Estimated by a model fitted to DFT

{"compound": "theta-Al2O3", "system": "strontium on the aluminum site beside silicon at an aluminum site", "method": "estimated HSE06", "remark": "shallow levels aren't counted", "E_C − ε(+2/+1) [eV]": 6.29}
{"compound": "baddeleyite-type HfO2", "system": "lithium interstitial paired with a nitrogen interstitial", "method": "ML-estimated HSE06", "remark": "shallow levels aren't counted", "energy of the +4/+3 transition below the conduction band bottom [eV]": 4.73}
{"compound": "wurtzite AlN", "space_group": "P63mc", "system": "nearest-neighbor pair of indium replacing an aluminum atom and iron substituting for aluminum", "method": "estimated HSE06", "remark": "shallow levels aren't counted", "distance of the +1/0 level below the conduction band [eV]": 5.15}
{"compound": "4H-SiC", "space_group": "P63mc", "system": "nearest-neighbour pair of Se on the Si sublattice and C on the Si sublattice", "method": "ML-estimated HSE06", "remark": "shallow levels aren't counted", "energy of the +2/+1 transition below the conduction band bottom [eV]": 1.48}
{"compound": "monoclinic ZrO2", "space_group": "P21/c", "system": "C on the O site paired with Fe at a Zr site", "method": "ML-predicted HSE06", "remark": "shallow levels aren't counted", "depth of the +5/+4 level below the CBM [eV]": 3.37}
{"compound": "beta-silicon nitride", "system": "tin-for-silicon substitution next to the vanadium interstitial", "method": "ML-HSE06", "remark": "shallow levels aren't counted", "transition level below conduction band (+1/0) [eV]": 3.19}
{"compound": "β-Ga2O3", "system": "Lu_Ga substitutional defect and the B_Ga substitutional defect side by side", "method": "ML-estimated HSE06", "remark": "shallow levels aren't counted", "charge transition level (+1/0) below the conduction band minimum [eV]": 3.51}
{"compound": "low quartz (SiO2)", "system": "nearest-neighbour configuration of an interstitial Cu atom and one Cu atom in an interstitial position", "method": "ML-HSE06", "remark": "shallow levels aren't counted", "transition level below conduction band (+2/0) [eV]": 3.67}
{"compound": "zinc-blende SiGe", "space_group": "F-43m", "system": "N occupying one Si site and the I-on-Si substitution side by side, an ordered alloy", "method": "ML-predicted HSE06", "remark": "shallow levels aren't counted", "distance of the 0/-1 level below the conduction band [eV]": 0.02}
{"compound": "sinoite (Si2N2O)", "system": "Al on Si's site next to S on O's site", "method": "ML-estimated HSE06", "remark": "shallow levels aren't counted", "E_C − ε(+3/+1) [eV]": 6.03}
{"compound": "HfZrO4", "space_group": "Pc", "system": "1NN complex of Ge on the Hf sublattice with Sr occupying one Zr site, an ordered alloy", "method": "ML-HSE06", "remark": "shallow levels aren't counted", "-2/-4 transition level relative to the CBM (downward) [eV]": 0.96}
{"compound": "bulk hexagonal BN", "system": "As on B's site next to Se on N's site", "method": "estimated HSE06", "remark": "shallow levels aren't counted", "transition level below conduction band (+1/-1) [eV]": 1.68}